Surrogate-model predictions

- monoclinic HfO2, W–Fe defect pair (W_Hf–Fe_i): surrogate hybrid DFT (HSE06) (remark: shallow levels aren't counted) (3+/2+) CTL above the VBM 2.39 eV
- h-BN, Sc–Zr defect pair (Sc_B–Zr_B): ML-estimated hybrid DFT (HSE06) binding energy of the complex (Sc_B′ + Zr_B′ ⇌ (Sc_B–Zr_B)′′, energy cost of separating the pair) 0.72 eV
- 4H-SiC, diffusion of interstitial Hf, 2+ charge state: ML-estimated DFT (r2SCAN) migration barrier 2.31 eV
- alpha-Al2O3, C–K defect pair (C_Al–K_Al): ML-predicted hybrid DFT (HSE06) binding energy of the complex (Fermi level in the middle of the gap, energy cost of separating the pair) 2.17 eV